Calculated results with some random noise added

Task: estimate the approximate HSE06 result for a single Y atom replacing Zr in the first coordination shell of the Ti_Zr substitutional defect in monoclinic ZrO2 (remark: the host may rearrange around Ti_Zr–Y_Zr(+1)).
Answer: energy of the +1/0 transition below the conduction band bottom 4.86 eV

Q: What does approximate HSE06 give for Mg on B's site next to Mg on B's site in c-BN?
A: The charge transition level (-1/-2) below the conduction band minimum is 3.47 eV.

Task: estimate the approximate HSE06 result for Ge at a site normally held by Si directly beside substitutional Si on the N site in β-Si3N4 in P63/m (remark: Ge_Si–Si_N can rearrange into a lower defect).
Answer: depth of the +3/+2 level below the CBM 4.78 eV

Task: estimate the approximate HSE06 result for a vacant germanium site beside phosphorus on the germanium site in SiGe, ordered as zinc blende (the real alloy is random) (remark: P_Ge–v_Ge(0) can rearrange into a lower defect; P_Ge–v_Ge(-1) can rearrange into a lower defect; the host may rearrange around P_Ge–v_Ge(-1); P_Ge–v_Ge can rearrange into a lower defect).
Answer: energy of the 0/-1 transition below the conduction band bottom 0.86 eV